Ba3Sr2Mg4Te3O18 in P21/c, (010) surface, from the bulk band edges by ML-DFT-r2SCAN → IP 6.11 eV
Ge$_{11}$N$_{16}$Zr in Pm, monoclinic, (100) slab, from the bulk band edges by ML-DFT-HSE06 → IP 6.88 eV
CuGd$_2$O$_4$ in Cmce, orthorhombic, (111) slab, from the bulk band edges by ML-DFT-r2SCAN → IP 5.18 eV
Ba$_2$O$_6$SbY in Fm$\bar{3}$m, cubic, (110) slab, from the bulk band edges by ML-DFT-r2SCAN → IP 6.14 eV
Rb2Hg3O4 in C2/c, (110) surface, from the bulk band edges by ML-DFT-HSE06 → IP 4.99 eV
SrCaTi2O6 in Pmc21, (130) surface, from the bulk band edges by ML-DFT-r2SCAN → IP 6.40 eV
Ge$_2$Nb$_2$NiO$_{15}$V$_2$ in P$\bar{1}$, triclinic, (101) slab, from the bulk band edges by ML-r²SCAN+U → IP 8.01 eV
CsSbSe3 in P21, (10-2) surface, from the bulk band edges by ML-DFT-HSE06 → IP 5.01 eV
B$_2$O$_8$PrScSi in Pbcm, orthorhombic, (104) slab, from the bulk band edges by ML-DFT-HSE06 (remark: 4f levels left out) → IP 8.32 eV
gamma-Li$_3$PS$_4$, (100) slab, from the bulk band edges by ML-DFT-r2SCAN → IP 6.10 eV
Ca$_2$S$_4$Sn in Pmn2$_1$, orthorhombic, (101) slab, from the bulk band edges by ML-DFT-HSE06 → IP 6.27 eV
AcCsO$_8$Se$_2$ in P$\bar{3}$, trigonal, (21$\bar{3}$1) slab, from the bulk band edges by ML-DFT-r2SCAN → IP 7.84 eV
Ga$_4$KLiSe$_8$ in P$\bar{4}$2m, tetragonal, (103) slab, from the bulk band edges by ML-r²SCAN+rVV10 → IP 5.81 eV
BeHg$_3$Te$_4$ in I$\bar{4}$2m, tetragonal, (100) slab, from the bulk band edges by ML-DFT-HSE06 → IP 5.25 eV
F$_{14}$Sr$_4$Zn$_3$ in P$\bar{6}$2m, hexagonal, (10$\bar{1}$0) slab, from the bulk band edges by ML-DFT-HSE06 → IP 8.91 eV
ZnAlGaSe4 in I-4, (110) surface, from the bulk band edges by ML-DFT-HSE06 → IP 6.91 eV
Ba$_2$GaS$_5$Ti in Cmc2$_1$, orthorhombic, (310) slab, from the bulk band edges by ML-DFT-HSE06 → IP 5.01 eV
O$_4$Sm$_2$ in P$\bar{3}$m1, trigonal, (0001) slab, from the bulk band edges by ML-DFT-r2SCAN (remark: 4f levels left out) → IP 6.04 eV
C$_9$H$_8$CuN$_4$O$_3$ in P$\bar{1}$, triclinic, (001) slab, from the bulk band edges by ML-DFT-HSE06 → IP 6.77 eV
NaO$_6$RbTa$_2$ in P4/mmm, tetragonal, (001) slab, from the bulk band edges by ML-DFT-r2SCAN → IP 4.93 eV
BaS$_4$Tb$_2$ in Pnma, orthorhombic, (100) slab, from the bulk band edges by ML-DFT-HSE06 (remark: 4f levels left out) → IP 4.90 eV
AcZr2F11 in Ibam, (010) surface, from the bulk band edges by ML-DFT-HSE06 → IP 11.58 eV
Fe$_3$Li$_8$O$_{16}$PaVY$_3$ in R3m, rhombohedral, (01$\bar{1}$8) slab, from the bulk band edges by ML-DFT-r2SCAN → IP 2.85 eV
Ag$_3$NaS$_2$ in Fd$\bar{3}$m, cubic, (310) slab, from the bulk band edges by ML-DFT-HSE06 → IP 5.52 eV
CaNiTa2O7 in P-1, (001) surface, from the bulk band edges by ML-DFT-HSE06 → IP 7.81 eV
K2BiWO4(PO4) in Ibca, (001) surface, from the bulk band edges by ML-DFT-r2SCAN → IP 6.61 eV
CaGaVO5 in C2/c, (001) surface, from the bulk band edges by ML-DFT-r2SCAN → IP 7.14 eV
Ag$_2$O$_4$RuZn in P2/m, monoclinic, (111) slab, from the bulk band edges by ML-DFT-r2SCAN → IP 4.96 eV
Li$_6$MnO$_6$V$_2$ in P$\bar{3}$m1, trigonal, (01$\bar{1}$2) slab, from the bulk band edges by ML-DFT-HSE06 → IP 2.87 eV
B$_4$Hf$_3$O$_{12}$ in P1, triclinic, (1$\bar{2}$0) slab, from the bulk band edges by ML-DFT-r2SCAN → IP 7.65 eV
K$_2$O in Pn$\bar{3}$m, cubic, (111) slab, from the bulk band edges by ML-DFT-HSE06 → IP 2.17 eV
LaLiMgS$_3$ in P2$_1$/m, monoclinic, (100) slab, from the bulk band edges by ML-DFT-HSE06 → IP 6.52 eV